Within ML-HSE06 + SOC, CdS0.125Te0.875/InSb on CdTe(001) (remark: this method failed a lab check) is found to have a hole barrier from the first layer into the second of -0.71 eV.
The (3 0 1) facet of Cs1 Li1 O4 S1 (Pnma) was studied in ML-r²SCAN, where its ionization energy equals 6.01 eV.
The (011̄8) facet of CaTiO₃ (calcium titanium oxide) (R3̄c) (from the bulk band edges) was studied in ML-HSE, where its ionization energy equals 7.44 eV.
Within ML-HSE, TlCuUTe₃ (thallium copper uranium telluride) (Cmcm) is found to have an estimated band gap of 1.25 eV.
Ga and La on each other's sites in LaGa4 (I4/mmm) (charge: 0) was studied in ML-r²SCAN, where its energy to exchange two nearby atoms equals 3.42 eV.
Al2 Ga1 Na3 S2 Se4 (Pna2₁) was studied in ML-r²SCAN, where its electronic permittivity by r2SCAN equals 4.25.
Within ML-r²SCAN+U+rVV10, Gd4 H9 Li2 Mo1 N1 O9 (C2/m) is found to have a mean electron effective mass of 5.4 m_e.
P6/mmm HfB2(10-11) on I-42d AgGaSe2(101), fit 3 was studied in ML-r²SCAN+rVV10 with HSE06 band edges (remark: this method failed a lab check), where its electron barrier equals 0.28 eV.
Within ML-HSE, CaBe₂WN₄ (calcium beryllium tungsten nitride) (I4̄2m) is found to have an estimated band gap of 3.56 eV.
Within ML-r²SCAN with HSE06 band edges, vanadium replacing aluminum in Al₂O₃ (aluminum oxide) (Pbcn) (in the growth regime where the defect forms most readily) (remark: further charges may be stable) is found to have a formation energy with Fermi level in mid gap of 0.92 eV.
amorphous Ga54Al29Si17 oxide was studied in ML-r²SCAN+rVV10 (remark: a learned potential made the glass), where its Young's modulus equals 111 GPa.
Within ML-RPBE, the (1 1 0) facet of ordered PbZr₀.₅Ti₀.₅O₃ (I4mm) is found to have an adsorption energy of H by RPBE of 0.12 eV.
Cl4 I2 Pa1 Rb2 (C2/m) was studied in ML-r²SCAN+rVV10, where its mean electron effective mass equals 12.0 m_e.
Within ML-r²SCAN+rVV10 with HSE06 band edges, MgAs₄(101) [P4₁2₁2]/Cs₂PtCl₆(111) [Fm3̄m] is found to have a valence offset (film less substrate) of 2.08 eV.
melt-quenched amorphous HfO₂-La₂O₃-Al₂O₃ (molar ratio 61.1:22.9:16) was studied in ML-r²SCAN with HSE06's shift (remark: a learned potential made the glass; this method failed a lab check), where its estimated Tauc gap equals 5.61 eV.
Sr2Pd3RuAs4 (I-42m) was studied in ML-r²SCAN, where its formation energy equals -0.73 eV/atom.
Within ML-r²SCAN, LaTe on GaAs(110) is found to have an interface energy of 0.24 J/m².
melt-quenched amorphous ZrO₂-Ta₂O₅ (molar ratio 91.3:8.7) was studied in ML-r²SCAN+rVV10 (remark: a learned potential made the glass), where its density equals 6.02 g/cm³.
Cu1 Lu1 O1 Te1 (P4/nmm) was studied in ML-HSE06 + SOC, where its mean electron effective mass equals 0.93 m_e.
the interface of β-(Al₀.₃₇₅Ga₀.₆₂₅)₂O₃ with β-(Al₀.₇₅In₀.₂₅)₂O₃, strained to β-Al₁.₅Ga₀.₅O₃ (2̄01) was studied in an ML model of a dielectric-dependent hybrid + SOC (remark: this method failed a lab check), where its electron barrier from the first layer into the second equals 0.26 eV.
Within ML-HSE06 + SOC, In0.8125Ga0.1875As/CdS0.75Se0.25 on Al0.3125Ga0.6875P(001) (remark: this method failed a lab check) is found to have an electron barrier from the first layer into the second of -0.06 eV.
Ga as a dilute alloying solute in Sn (I4₁/amd) was studied in ML-r²SCAN, where its heat of solution from its element equals 0.26 eV.
Within ML-r²SCAN with HSE06 band edges, the point defect Bi_{B} in zincblende BSb (in the growth regime where the defect forms most readily) (remark: further charges may be stable) is found to have a formation energy with Fermi level in mid gap of 3.68 eV.
a-Al₂O₃ with a Sb₃Al overlayer was studied in ML-r²SCAN (remark: a learned potential made the glass; this method failed a lab check), where its effective work function equals 4.20 eV.
Within ML-HSEsol, ZnFe intermetallic (F4̄3m) (remark: without LO-TO splitting) is found to have a highest zone-center phonon frequency of 248 cm-1.
Within ML-HSE, Ba₆In₅Sb₆ (barium indium antimonide) (Pnma) is found to have an estimated band gap of 0.00 eV.
Within ML-r²SCAN+U+rVV10, ZnFeCl5 (C2/c) is found to have a hole mass of 4.2 m_e.
Within ML-r²SCAN+D3, melt-quenched amorphous S₆₂Ge₂₁Si₁₇ (remark: a learned potential made the glass) is found to have a formation energy of -0.44 eV/atom.
Within ML-r²SCAN, melt-quenched amorphous S₆₇Sb₂₆Ge₇ (remark: a learned potential made the glass) is found to have a static dielectric constant of 14.0.
The (1 0 1̄) facet of ordered Ta₀.₅Nb₀.₅W₀.₅Mo₁.₅ (P2₁/m) was studied in ML-r²SCAN+rVV10, where its work function equals 4.03 eV.
Ni with O in solid solution (750 K) was studied in ML-r²SCAN, where its free energy of segregation to grain boundaries equals -1.29 eV.
RbPrSe₂(101̄4) [R3̄m]/CaMg₂Sb₂(0001) [P3̄m1] was studied in ML-r²SCAN+rVV10 with HSE06 band edges (remark: 4f levels left out), where its valence offset (film less substrate) equals -1.73 eV.